Throughout this document, values are a machine-learned model's estimates of what the named functional would produce, not calculations or measurements. Some random noise has been added.

This section concerns a single Al interstitial at the interface between Mg2La and Si(111) (remark: an idealized interface), whose segregation energy (final minus initial energy as the dopant leaves the semiconductor interior for the best interface site) in ML-r2SCAN is -2.9 eV.
Turning to the nearest-neighbour configuration of the Sc interstitial and substitutional Mo on the Hf site in HfSiO4, the ML-HSE06 neutral-pair binding energy amounts to 5.71 eV.
With the ML-HSE06 functional, the neutral-pair binding energy (positive when the pair is more stable than its separate neutral parts) for the Pd interstitial immediately neighbouring an interstitial W atom in zinc-blende AlAs works out to 1.1 eV.
With exchange and correlation described by ML-r2SCAN, the interface segregation energy (referenced to the dopant inside the semiconductor, negative if the best interface site attracts it) for Bi substituting for Ge at the boundary between Ge(001) and a film of Sc (hcp) (remark: an idealized interface) is -0.4 eV.
As for the nearest-neighbour configuration of substitutional F on the O site and P occupying one O site in α-Al2O3 (remark: all defects neutral), the binding energy with ML-HSE06 comes out at 5.3 eV.
We report the ML-HSE06 association energy (energy released on pairing, with all species neutral) for ZnTe with the Fe-on-Zn substitution sitting right next to the Ti interstitial as 2.4 eV.
The short answer is that the ML-HSE06 sequential binding energy (energy with which the preformed neutral cluster holds one further neutral interstitial) for the Si2V cluster in germanium with the Zr interstitial attached is 3.5 eV.
[ML-r2SCAN] The best-site segregation energy (interface minus semiconductor interior) for the Ni3Si/Ge(111) interface with an extra N atom between lattice sites (remark: an idealized interface) is -1.74 eV.
The ML-r2SCAN+rVV10 number for the work of separation (relaxed separated slabs minus the joined interface, per unit area, with the impurity on its preferred side) of a film of Cu(001) on valentinite-type Sb2O3(100) with Cl at 10.5 atoms per nm² at the interface (remark: this method failed a lab check: a work of adhesion's change between two substrates) is about 0.4 J/m2.
Going by ML-r2SCAN, the interfacial work of separation for the interface between Ag(111) and TaN(10-11) (ε-TaN structure) containing 6.6 Mn atoms per square nanometre (remark: not checked against measurements) should be 1.9 J/m2.
The short answer is that the ML-HSE06 defect-pair binding energy (all species neutral, positive for attraction) for H at an interstitial site next to the Zn interstitial in SiO2 is 1.9 eV.
ML-r2SCAN+rVV10 | the V(110)/LaAlO3(11-20) (rhombohedral perovskite structure) boundary decorated with C at 3.7 atoms per nm² (remark: this method failed a lab check: a work of adhesion's change between two substrates) | relaxed interfacial work of separation | 2.3 J/m²
